{"compound": "antifluorite Be2C(111)/rhombohedral RbTbSe2(11-20)", "method": "ML-r2SCAN+rVV10 with HSE06 band edges", "remark": "4f levels left out", "valence-band offset (Be2C minus RbTbSe2) [eV]": 1.5}
{"compound": "amorphous Si87Mo13 oxide", "method": "ML-r2SCAN with HSE06's shift", "remark": "a learned potential made the glass; this method failed a lab check", "predicted optical gap E_opt from Tauc extrapolation [eV]": 4.9}
{"compound": "Cu2Mg3O2(AsO4)2", "space_group": "P4mm", "method": "ML-r2SCAN+U", "bulk modulus K [GPa]": 91}
{"compound": "amorphous Sb67Sc33 oxynitride with 27% N", "method": "an ML model of a learned potential", "dens. [g/cm3]": 4.9}
{"compound": "Ta2Ir2GeSi", "space_group": "P-4m2", "method": "ML-r2SCAN", "remark": "without LO-TO splitting", "top zone-centre optical mode [cm⁻¹]": 304}
{"compound": "BaCu3GaS4", "space_group": "P3221, #154", "system": "(10-11) facet, from the bulk band edges", "method": "ML-r2SCAN", "IP [eV]": 4.2}
{"compound": "Fr4Rb2Cr3Cl15", "space_group": "P4/mmm, #123", "method": "ML-r2SCAN+rVV10 and HSE06", "static ε_r": 5.7}
{"compound": "InGaAsP", "space_group": "R3m, #160", "system": "(11-20) facet, from the bulk band edges", "method": "ML-r2SCAN+rVV10", "IP [eV]": 5.0}
{"compound": "Fe2O(CO3)2", "space_group": "Cm, #8", "system": "temp. 300 K", "method": "ML-r2SCAN+U", "isotopically pure lattice thermal conductivity [W m⁻¹ K⁻¹]": 1.8}
{"compound": "La2Ir2In", "space_group": "C2/c, #15", "method": "ML-r2SCAN", "shear modulus G [GPa]": 27}
{"compound": "tetragonal AlGaAs2(100) [zincblende (110)]/rhombohedral BaNiF6(10-10)", "method": "ML-r2SCAN+rVV10 with HSE06 band edges", "valence-band offset (AlGaAs2 minus BaNiF6) [eV]": 3.4}
{"compound": "ordered ZnSe0.8S0.2", "space_group": "P3m1, #156", "method": "ML-r2SCAN+rVV10", "shear modulus G [GPa]": 30}
{"compound": "Co20CuGe14", "space_group": "Cmm2", "system": "(010) surface", "method": "ML-r2SCAN", "E_surf [J/m2]": 1.4}
{"compound": "Ga2CdSe3", "space_group": "C2/m, #12", "system": "(20-1) facet", "method": "ML-r2SCAN", "IP [eV]": 5.6}
{"compound": "amorphous Al60Si25Ba15 oxide", "method": "ML-r2SCAN+rVV10", "remark": "a learned potential made the glass", "dens. [g/cm3]": 3.3}
{"compound": "Mn4InPtC2", "space_group": "P-6m2, #187", "method": "ML-r2SCAN", "bulk modulus K [GPa]": 154}
{"compound": "Cu3Ga5As2Te6", "space_group": "I-43m", "method": "ML-HSE06", "predicted E_g [eV]": 1.0}
{"compound": "Cu2GeTe2S", "space_group": "Cmc21, #36", "system": "Te/Cu site exchange, charge: 0", "method": "ML-r2SCAN", "formation energy of a pair of neighbouring anti-site defects [eV]": 2.1}
{"compound": "a-HfO2 with a largely disordered RhTi overlayer, with 2 interfacial O atoms per nm²", "method": "ML-r2SCAN", "remark": "a learned potential made the glass", "unrelaxed work of adhesion [J/m2]": 4.0}
{"compound": "Cd2Ga6Sn2AsN9", "space_group": "C2, #5", "system": "temperature: 300", "method": "ML-r2SCAN+rVV10", "κ_L (avg., isotopically pure, 300 K, r2SCAN-BTE) [W m⁻¹ K⁻¹]": 35}
{"compound": "Re2P/diamond(110)", "method": "ML-r2SCAN with HSE06 band edges", "remark": "this method failed a lab check", "Schottky barrier height for electrons [eV]": 4.4}
{"compound": "BaSrInBiSe5", "space_group": "P-1, #2", "system": "(110) facet", "method": "ML-r2SCAN+rVV10", "E_surf [J/m2]": 0.5}
{"compound": "Zn0.25Mg0.75S0.4375Te0.5625–InSb heterointerface (substrate: MgTe(001))", "method": "ML-HSE06 + spin-orbit coupling", "remark": "this method failed a lab check", "valence-band offset (Zn0.25Mg0.75S0.4375Te0.5625 minus InSb) [eV]": -1.3}
{"compound": "Sr3LuCrO6", "space_group": "R-3c", "system": "neutral Sr vacancy, Sr-rich", "method": "ML-r2SCAN+U", "defect formation enthalpy ΔH_f [eV]": 7.0}